All values below are estimates from a machine-learned model of what the named method would give, not calculations or measurements. Some random noise has been added.

Modelling the vanadium interstitial held at a vacancy with four C on neighbouring lattice sites in Si with surrogate hybrid DFT (HSE06), one finds that the trap binding energy (last interstitial only, all species neutral, positive if trapped) is 3.1 eV.
This section concerns the W_i defect at the interface of SiGe (110) with an overlayer of Pd2Si (remark: an idealized interface), whose segregation energy per dopant atom in surrogate DFT (r2SCAN) is about -2.6 eV.
Note that the surrogate DFT (r2SCAN) dopant segregation energy (positive if the dopant prefers the semiconductor interior to every interface site) for a single Ru interstitial at the Si (100) face beneath a layer of Ti2Ga3 (remark: an idealized interface) is about -2.4 eV.
If you need the complex binding energy for neutral defects (positive = bound) for the chlorine–sulfur complex (ClAs–SAs) in CuAu-I ordered InGaAs₂ (ordered alloy phase), surrogate hybrid DFT (HSE06) gives 0.2 eV.
For Sn (100) deposited over 1.2e15 F atoms per square centimetre on polar orthorhombic hafnia-structured ZrO2 (110) (remark: this method failed a lab check: a work of adhesion's change between two substrates), the relaxed film-substrate work of separation at the surrogate r²SCAN+rVV10 level of theory is about 2.06 J m⁻².
Surrogate hybrid DFT (HSE06) predicts the interstitial-to-cluster binding energy for the Hf interstitial added to the Se4V complex in diamond cubic Si (Fd3̄m) (remark: all defects neutral) to be 0.92 eV.
For reference, the surrogate hybrid DFT (HSE06) binding energy for neutral pair from neutral constituents (isolated defects minus complex) for Si_O–Sb_O in theta-aluminum(III) oxide is 0.5 eV.
Method: surrogate r²SCAN+rVV10; property: work of separation after relaxation; structure: an interface holding 1/2 ML of O between Cu (111) and MoO2 (-101) (remark: this method has passed no lab check, and failed one on pairs that react); value: 2.3 J m⁻².
For an extra S atom between lattice sites at the buried interface of Y-covered Ge (111) (remark: an idealized interface), the interfacial dopant segregation energy at the surrogate DFT (r2SCAN) level of theory is about -4.4 eV.
Our surrogate hybrid DFT (HSE06) estimate of the binding energy (isolated defects minus complex) for neutral defects for a B–Mn defect pair (B_i–Mn_i) in hafnia (HfO2) (No. 29) is 0.2 eV.
The surrogate DFT (r2SCAN) value of the segregation energy for the ErS (relaxed from COD 1527342)/Si (111) heterointerface hosting an interstitial N atom (remark: an idealized interface) is -1.7 eV.
